Machine-learning estimates, not calculations

estimated r2SCAN gives vacancy-mediated O diffusion in SiC in F-43m (3C, on Si's site, paired with a vacancy of Si, charge +2) a rate-limiting migration barrier of 5.86 eV.
estimated r2SCAN predicts that vacancy-mediated Be_Y (V_Y partner) [-4] in YOF (rhombohedral) has a long-range migration barrier of 2.35 eV.
ML-predicted r2SCAN gives diffusing Ar interstitials in the 0 charge state in crystalline InGaZnO4, with Ga and Zn ordered in rows a diffusion barrier of 1.03 eV.
surrogate r2SCAN gives La_int in the +3 charge state in Cu2O in Pn-3m (cuprite) a hopping barrier for long-range diffusion of 0.84 eV.
surrogate r2SCAN gives Ge interstitial in charge state -2 in rhombohedral LiTaO3 a migration barrier of 0.87 eV.
surrogate r2SCAN gives mobile interstitial Mn with charge +3 in litharge-type SnO a migration barrier of 0.77 eV.
ML-r2SCAN gives I migration by the interstitial mechanism in HfO2 in Pca21 (polar orthorhombic, charge +1) a long-range migration barrier of 1.18 eV.
surrogate r2SCAN predicts that Pt migration by the interstitial mechanism in LaAlO3 in R-3c (rhombohedral, charge +1) has an energy barrier for diffusion (excluding formation) of 1.8 eV.
ML-predicted r2SCAN predicts that N interstitial [+3] in MgO (rock-salt) has a migration barrier of 1.42 eV.
ML-predicted HSE06 predicts that S_O with a neighbouring V_O [+2] in Sc2O3 in Ia-3 (bixbyite) has a rate-limiting migration barrier of 1.91 eV.
ML-r2SCAN gives O-site Te with an adjacent O vacancy with charge 0 in La2O3 in P-3m1 (hexagonal) a rate-limiting migration barrier of 3.07 eV.
ML-HSE06 gives interstitial La carrying total charge +3 in Y3Al5O12 in Ia-3d (garnet) a long-range migration barrier of 1.53 eV.
ML-estimated r2SCAN gives diffusing Nb interstitials in charge state +2 in GaAs in F-43m (zinc-blende) a long-range migration barrier of 1.87 eV.
ML-r2SCAN gives interstitial I with charge +1 in Ga2O3 in C2/m (β-phase) a migration energy of 0.27 eV.
ML-estimated HSE06 predicts that Ta_i, q = +3 in BeO in P63mc (wurtzite) has a migration barrier of 1.95 eV.
surrogate HSE06 predicts that P migration by the interstitial mechanism in CdTe in F-43m (zinc-blende, charge -1) has a migration barrier of 0.77 eV.
ML-predicted r2SCAN predicts that vacancy-mediated Se_S (V_S partner), q = +2 in ZnS in F-43m (zinc-blende) has a migration barrier of 1.78 eV.
ML-predicted r2SCAN gives the interstitial Cr atom in the +1 charge state in SiO2 (α-quartz) a migration barrier of 0.33 eV.
ML-estimated HSE06 predicts that Ba on interstitial sites with charge +2 in zinc-blende BAs has a kinetic barrier to long-range diffusion of 1.81 eV.
ML-r2SCAN gives Cr atom at an interstitial site, q = 0 in silicon a diffusion barrier of 0.98 eV.
ML-estimated r2SCAN gives migration of interstitial Ge in BN in F-43m (zinc-blende, charge 0) a long-range migration barrier of 1.83 eV.
surrogate HSE06 gives Cu(Ga) diffusing via V(Ga) carrying total charge +1 in GaSb (zinc-blende) a long-range migration barrier of 1.4 eV.
ML-predicted r2SCAN gives migration of interstitial Zr in CaF2 in Fm-3m (fluorite-type, charge +4) a long-range migration barrier of 2.62 eV.
surrogate r2SCAN predicts that C_Se bound to a nearest-neighbour Se vacancy in charge state -2 in ZnSe (zinc-blende) has a diffusion barrier of 2.28 eV.
surrogate HSE06 predicts that interstitial Ge diffusion in InP in F-43m (zinc-blende, charge 0) has a long-range migration barrier of 0.8 eV.
ML-estimated HSE06 gives Co_int with charge 0 in α-Al2O3 a migration barrier of 1.77 eV.
estimated r2SCAN predicts that the -1 state of Ge-site P with an adjacent Ge vacancy in Ge (diamond-cubic) has a long-range migration barrier of 1.43 eV.
ML-estimated r2SCAN gives vanadium interstitial migration in tetragonal GeO<sub>2</sub> in P4<sub>2</sub>/mnm (rutile, q = 0) a migration barrier of 0.96 eV.
ML-predicted r2SCAN gives interstitial vanadium diffusion in monoclinic zirconium(IV) oxide (q = +5) a migration barrier of 2 eV.
estimated r2SCAN predicts that Cu atom at an interstitial site carrying total charge +3 in TiO2 (rutile) has a rate-limiting migration barrier of 0.47 eV.
ML-predicted HSE06 gives the interstitial Se atom in charge state -2 in ZrSiO4 in I41/amd (zircon-type) an energy barrier for diffusion (excluding formation) of 0.46 eV.
estimated r2SCAN gives Si on interstitial sites with charge +2 in WS2 in P63/mmc (bulk 2H) a rate-limiting migration barrier of 1.28 eV.